Neural-network predictions (not simulated directly)

Calculations on amorphous Sb–Te (31 at.% Sb and 69 at.% Te) with ML-r²SCAN+rVV10 (remark: a learned potential made the glass) yield a mean coordination of 2.6.
With ML-r²SCAN+rVV10, we obtain for amorphous Si:H (57 at.% H, density 1.927 g/cm³) (remark: a learned potential made the glass; the potential biases the coordination) a mean coordination of 4.1.
Calculations on amorphous Ni–Mo (65 at.% Ni and 35 at.% Mo) with ML-r2SCAN (remark: a learned potential made the glass) yield a mean coordination of 12.2.
With ML-r²SCAN+rVV10, we obtain for amorphous Ge25Te41Se34 (remark: a learned potential made the glass) a mean coordination of 2.5.